| crystal | space group | method | result |
|---|---|---|---|
| Cs2Mn3Se4 | Ibam | ML-r2SCAN+rVV10 and HSE06 | ε_inf 4.59 |
| K2BaP4O12 | Pmmm | ML-HSE06 | ε_inf 2.32 |
| GaPO3S | P1 | ML-HSE06 | ε_inf 2.92 |
| Sr3CaRhO6 | R-3c | ML-HSE06 | ε_inf 4.49 |
| BeZn2P2 | I4/mmm | ML-r²SCAN | optical dielectric constant calculated with r2SCAN 11.5 |
| ordered Ba0.125Ca0.875AgSb0.125As0.875 | Pnma | ML-r²SCAN | optical dielectric constant calculated with r2SCAN 13.2 |
| NiInCr4S8 | F-43m | ML-r2SCAN and HSE06 | ε_inf 8.5 |
| HfV13Sn3P3O48 | R3c | ML-r²SCAN | ε_inf 3.47 |
| TlGe2PH4Cl6 | Pmm2 | ML-r²SCAN | optical dielectric constant calculated with r2SCAN 3.61 |
| BaCd3Se4 | I-42m | ML-r²SCAN | optical dielectric constant calculated with r2SCAN 6.18 |
| KAcTiO4 | P4/nmm | ML-HSE06 | ε_inf 3.88 |
| RbF·H2O | Pnma | ML-r²SCAN | ε_inf 2.00 |